The following values are all machine-learning estimates of the named functional's results, rather than calculations or measurements. Some random noise has been added.

Estimated Eb (neutral defects, energy cost of separating the pair) for Ni_{Si}-H_{i} in zincblende Si0.5Ge0.5 (alloy in an ordered configuration) (ML-estimated HSE06): 2.22 eV.
Modelling Cr on Si's site next to vanadium on Ge's site in zinc-blende SiGe (F-43m, an ordered alloy) with ML-estimated HSE06, one finds that the complex binding energy (energy cost of separating the pair) for neutral defects is about 2.6 eV.
Applied to interstitial Mo next to interstitial Zn in diamond cubic Si (Fd-3m), ML-estimated HSE06 gives the E_bind for neutral pair from neutral constituents (isolated defects minus complex) as 1.0 eV.
For a system consisting of Ge containing the Pt_i defect attached to the SiV cluster, the ML-estimated HSE06 trapping energy (energy released when the neutral cluster binds one more neutral interstitial) is 4.9 eV.
Estimated binding energy (positive if they attract) (between neutral defects) for a chromium–boron defect pair (Cr_Ge–B_Si) in zinc-blende Si0.5Ge0.5 (ordered mixed crystal) (ML-estimated HSE06): 0.24 eV.
Density functional theory with ML-estimated HSE06 puts the pairing energy (positive means attraction) for neutral pair from neutral constituents for interstitial O next to interstitial Pd in diamond cubic Si (Fd-3m) at about 0.68 eV.
In this work, the complex binding energy (> 0 is attractive) for neutral pair from neutral constituents for the P-Ta pair (P_Ge–Ta_Ge) in zinc-blende GeSi (chemically ordered alloy) at the ML-estimated HSE06 level is 0.4 eV.
The predicted Eb (neutral pair from neutral constituents, > 0 is attractive) for a pair made of a lithium-for-germanium substitution and a nitrogen-for-silicon substitution in zinc-blende Si₀.₅Ge₀.₅ (alloy in an ordered configuration), using ML-estimated HSE06, is about 2.6 eV.
For a single tungsten interstitial added to the vacancy-centred Te2V cluster in α-Ge, the interstitial detachment energy (cost of moving the added interstitial far from the cluster, all species neutral) at the ML-estimated HSE06 level of theory is 2.30 eV.
